# Approximate values from a learned model for possibly hypothetical materials

[ML-r2SCAN+rVV10 with HSE06 band edges] orthorhombic CaTiO3(100)/monoclinic ScAl3N4(010) [wurtzite (11-20)] heterointerface: Ev(CaTiO3) - Ev(ScAl3N4) = -1.65 eV
[ML-r2SCAN+rVV10 with HSE06 band edges] cubic CdTe(110)/cubic BaS(100) heterointerface: Ev(CdTe) - Ev(BaS) = 0.90 eV
[ML-r2SCAN+rVV10 with HSE06 band edges] zircon-type NbBO4(100)/tetragonal AlGaAs2(100) [zincblende (110)] heterointerface: Ev(NbBO4) - Ev(AlGaAs2) = -3.37 eV
[ML-r2SCAN+rVV10 with HSE06 band edges] cubic PbS(100)/rhombohedral BaGeF6(01-12) heterointerface: Ev(PbS) - Ev(BaGeF6) = 6.02 eV
[ML-r2SCAN+rVV10 with HSE06 band edges] tetragonal ZnGeP2(100)/cubic OsSi(110) heterointerface: Ev(ZnGeP2) - Ev(OsSi) = -0.58 eV
[ML-r2SCAN+rVV10 with HSE06 band edges] R-3m MgAl2Se4(0001) on I41/a BaMoO4(101): Ev(MgAl2Se4) - Ev(BaMoO4) = 1.52 eV
[ML-r2SCAN+rVV10 with HSE06 band edges] P-3m1 BaMg2As2(0001) on P63/mmc AgCoO2(0001): Ev(BaMg2As2) - Ev(AgCoO2) = 0.59 eV
[ML-r2SCAN+rVV10 with HSE06 band edges] R-3m CdCl2(0001) on I4/mmm Ba2HfS4(001), fit 2: Ev(CdCl2) - Ev(Ba2HfS4) = -3.75 eV
[ML-r2SCAN+rVV10 with HSE06 band edges] cubic NaBr(100)/tetragonal CuAlS2(101) heterointerface: Ev(NaBr) - Ev(CuAlS2) = -2.03 eV
[ML-r2SCAN+rVV10 with HSE06 band edges] orthorhombic Ag2BaSnSe4(001)/corundum-type Mg4Nb2O9(0001) heterointerface: Ev(Ag2BaSnSe4) - Ev(Mg4Nb2O9) = 2.25 eV
[ML-r2SCAN+rVV10 with HSE06 band edges] Pnma LaYO3(001) on P-421m BaSe3(001): Ev(LaYO3) - Ev(BaSe3) = -1.18 eV
[ML-r2SCAN+rVV10 with HSE06 band edges] cubic SrTe(100)/mullite-type Bi2Al4O9(010) heterointerface: Ev(SrTe) - Ev(Bi2Al4O9) = 2.37 eV
[ML-r2SCAN+rVV10 with HSE06 band edges] cubic AlP(110)/rhombohedral ScBO3(10-14) heterointerface: Ev(AlP) - Ev(ScBO3) = 3.25 eV
[ML-r2SCAN+rVV10 with HSE06 band edges] cubic In2O3(110)/X1-La2SiO5(010) heterointerface: Ev(In2O3) - Ev(La2SiO5) = -0.01 eV
[ML-r2SCAN+rVV10 with HSE06 band edges] cubic RbHgF3(100)/monoclinic Nb2O5(100) heterointerface: Ev(RbHgF3) - Ev(Nb2O5) = 0.19 eV
[ML-r2SCAN+rVV10 with HSE06 band edges] tetragonal CsN3(100)/kesterite Cu2ZnSnS4(001) heterointerface: Ev(CsN3) - Ev(Cu2ZnSnS4) = -2.07 eV